Within ML-HSE06 with spin-orbit coupling where it matters, averaged at 300 K, MgMnZn4Si2Se10 (P-42m, No. 111) is found to have a HSE06 mean hole effective mass mh* of 1.8 m₀.
the In0.3125Ga0.6875As0.125Sb0.875/MgS interface, pseudomorphic on In0.625Al0.375P(001) was studied in ML-HSE06+SOC (remark: this method failed a lab check), where its conduction band lineup (MgS measured from In0.3125Ga0.6875As0.125Sb0.875) equals 0.6 eV.
Within ML-r2SCAN+rVV10, Nb33.9O29.1N37 glass (remark: a learned potential made the glass) is found to have a mass per unit volume of 5.0 g cm⁻³.
Within ML-DFT-r2SCAN, BaY2Hf9In18Ir2 (P3m1, No. 156) is found to have a plasma frequency of 2.2 eV.
Ca16Mg7WBi16 (P1) was studied in ML-r2SCAN+rVV10, where its ΔHf equals -0.8 eV/atom.
Within ML-DFT-r2SCAN, Hf6CaSn (P4/mmm, No. 123) is found to have a bulk modulus K of 87 GPa.
Within ML-DFT-r2SCAN, a neutral O vacancy in Nb10Te6Se4O55 (Pnma) (O-rich) is found to have an E_form of 1.2 eV.
Within ML-DFT-r2SCAN, a (11-1)-oriented KEu3NbAuO9 surface (C2/c, No. 15) (from the bulk band edges) is found to have a VBM depth below vacuum of 4.9 eV.